Output of a DFT surrogate for materials that may not exist (not calculations)

With ML-HSE06 hybrid DFT, we obtain for orthorhombic GdCo2PdPtPb in Cmc21, #36 a predicted energy band gap of 0.00 eV.
Calculations on Zn6TaO4(PO4)3 in P1 with ML-PBE0 yield a predicted energy band gap of 6.12 eV.
Calculations on monoclinic CdBeTe2 in Cm, #8 with ML-HSE06 hybrid DFT yield a predicted energy band gap of 2.44 eV.
Calculations on monoclinic In5GaS7 in P21/m, #11 with ML-HSE06 hybrid DFT yield a predicted energy band gap of 1.09 eV.
With ML-HSE06 hybrid DFT, we obtain for triclinic Li3Zn4Ga4CuS12 in P-1, #2 a predicted energy band gap of 2.95 eV.
With ML-HSE06 hybrid DFT, we obtain for rhombohedral Ca3N2 (tricalcium dinitride) in R-3c, #167 a predicted energy band gap of 1.70 eV.
With ML-HSE06 hybrid DFT, we obtain for CoZr3S6 in R-3 a predicted energy band gap of 0.00 eV.
With ML-HSE06 hybrid DFT, we obtain for C18H17N3O2 in P-1 a predicted energy band gap of 3.39 eV.
Calculations on triclinic HgTh3O7 in P1, #1 with ML-DD-r2SCANH with spin-orbit coupling yield a predicted energy band gap of 4.10 eV.
With ML-DD-RSH-CAM with spin-orbit coupling, we obtain for orthorhombic Ag(C5H5P)(SCP) in P212121, #19 a predicted energy band gap of 4.65 eV.
With ML-HSEsol, we obtain for monoclinic AgGeBiSe3 in Cc, #9 a predicted energy band gap of 1.13 eV.
With ML-HSE06 hybrid DFT, we obtain for monoclinic TaRh2Te6 in C2/m, #12 a predicted energy band gap of 0.00 eV.
With ML-HSE06 hybrid DFT, we obtain for monoclinic RaC2O4·H2O in C2/m, #12 a predicted energy band gap of 4.95 eV.
Calculations on Na2GaGe2As5 in I-42m with ML-HSE06+D3 yield a predicted energy band gap of 1.07 eV.
With ML-HSE06 hybrid DFT, we obtain for SrZn3Sn2 in C2/m a predicted energy band gap of 0.00 eV.
Calculations on Rb2NaGdI6 in Fm-3m with ML-HSE06 hybrid DFT yield a predicted energy band gap of 3.95 eV.